Values estimated by a neural network:

With ML-HSE06, we obtain for BaYO(InO3) (space group P1) a predicted band gap of 4.02 eV.

Calculations on CsNb3O6 (space group Cm) with ML-HSE06 yield a predicted band gap of 0.80 eV.

Calculations on PdCo2Mn3 (space group P-3m1) with ML-r2SCAN yield a B$_{0}$ of 167 GPa.

With ML-r2SCAN+rVV10, we obtain for Ru(0001)/Mo$_{2}$C(101) (remark: this method failed a lab check) a work of interfacial separation per unit area of 4.55 J/m².

Calculations on amorphous As$_{23}$Sb$_{11}$Ge$_{12}$Te$_{43}$Se$_{11}$ with ML-HSE06 (remark: a learned potential made the glass) yield a predicted E$_{g}$ (without band tails) of 1.44 eV.

With ML-r2SCAN+rVV10 with HSE06 band edges, we obtain for YbIn(110) on a KCl(100) substrate, lattice match 2 (remark: this method failed a lab check) a Φ$_{Bn}$ of 1.03 eV.

With ML-r2SCAN, we obtain for the (10-10) surface of LaRh3 (space group P63/mmc) a vacuum work function of 3.05 eV.

Calculations on PrLa$_{3}$S$_{6}$ (space group P4) with ML-r2SCAN (remark: without LO-TO splitting) yield a highest optical phonon frequency at Γ of 309 cm-1.

Calculations on crystalline Ta3AlN4 on amorphous ZrO2 with ML-r2SCAN (remark: a learned potential made the glass) yield a W$_{sep}$ (unrelaxed) of 2.29 J/m².

Calculations on Co$_{49}$B$_{39}$Ta$_{12}$ glass with ML-r2SCAN (remark: a learned potential made the glass) yield a mass density ρ$_{m}$ of 9.71 g/cm³.

Calculations on a S-on-As antisite defect (S$_{As}$) in KBaAsS$_{4}$ (space group P2$_{1}$/m) (in the growth that favours it most) with ML-r2SCAN+rVV10 with HSE06 band edges (remark: further charges may be stable) yield a formation energy ΔE$_{f}$ with the Fermi level at the center of the bandgap of 1.53 eV.

With ML-r2SCAN, we obtain for Th$_{4}$Mn$_{4}$Al$_{4}$SiGe$_{3}$ (space group C2) a B$_{0}$ of 91 GPa.

With ML-r2SCAN+rVV10, we obtain for TaSi$_{2}$(0001) deposited on Bi$_{2}$O$_{2}$Se(101) (remark: this method failed a lab check) an interface separation energy of 1.40 J/m².

Calculations on the Sn self-interstitial (Sn$_{i}$) in Sn$_{2}$MoO$_{6}$ (space group P321) with ML-r2SCAN with HSE06 band edges (remark: further charges may be stable) yield a (+1/0) thermodynamic transition level above the valence band edge of 1.79 eV.

With ML-r2SCAN+rVV10 with HSE06 band edges, we obtain for In(101) on SnO(001) (litharge structure) a Φ$_{Bn}$ of -0.36 eV.

With ML-r2SCAN+rVV10, we obtain for sodium hexafluorophosphate (NaPF$_{6}$) (space group R$\bar{3}$m) an average electron effective mass of 0.65 m_e.